Machine-learning estimates, not calculations

We ran ML-predicted HSE06 on B on the In sublattice and F at a site normally held by P on neighbouring sites in zinc-blende InP (F-43m) and found that its pair binding energy at total charge 0 is 0.7 eV.
When an extra Fe atom between lattice sites directly beside a single Li interstitial in silicon is calculated with ML-estimated HSE06, the binding energy for Fe_i(+1) + Li_i(+1) → Fe_i–Li_i(+2) is -0.25 eV.